Calculated results with some random noise added

compound; symmetry; system; functional; remark; result
monoclinic HfO2; P2_1/c, No. 14; Si_Hf–Ba_Hf pair; approximate HSE06; "the host may rearrange around Ba_Hf–Si_Hf(0); the host may rearrange around Ba_Hf(0)"; pairing energy (energy released on pairing) for (Ba_Hf-Si_Hf)^× formed from Ba_Hf^× + Si_Hf^× 2.22 eV
wurtzite GaN; P6_3mc, No. 186; S_N–F_N pair; approximate HSE06; -; pairing energy (energy released on pairing) for (F_N-S_N)^• formed from F_N^× + S_N^• 0.86 eV
β-Ga2O3; C2/m, No. 12; Zn_Ga–Cl_O pair; approximate HSE06; -; pairing energy (energy released on pairing) for (Cl_O-Zn_Ga)^• formed from Cl_O^• + Zn_Ga^× 0.31 eV
O2 Zr1; P4_2/nmc, No. 137; B_i diffusion, tetragonal, +3 charge state; approximate r2SCAN; With this defect the whole of the smaller supercell can distort from the tetragonal structure, and fall in r2SCAN by 0.2 eV; 2D migration barrier in the (0 0 1) plane 0.95 eV
ordered Hf0.5Zr0.5O2; Pc, No. 7; Mg_Hf–Ga_Hf pair, atomically ordered alloy; approximate HSE06; "the host may rearrange around Ga_Hf–Mg_Hf(0); the host may rearrange around Mg_Hf(0)"; pairing energy (energy released on pairing) for (Ga_Hf-Mg_Hf)^× formed from Ga_Hf^× + Mg_Hf^× 1.28 eV
α-Al2O3; R-3c; Mg on Al's site next to Ti on Al's site; approximate HSE06; -; (+/0) charge transition level above the VBM 0.46 eV
Si-I; -; N_i–C_i pair; approximate HSE06; -; (0/-) charge transition level below the CBM 0.23 eV